A fitted model's guesses.

| Formula | Method | Electron barrier [eV] |
|---|---|---|
| Os (0001)/wurtzite-type AlN (11$\bar{2}$0) interface | ML-r²SCAN+rVV10 with HSE06 band edges | 3.2 |
| Cu (111)/antifluorite-type Na$_{2}$O (111) interface | ML-r²SCAN+rVV10 with HSE06 band edges | 2.6 |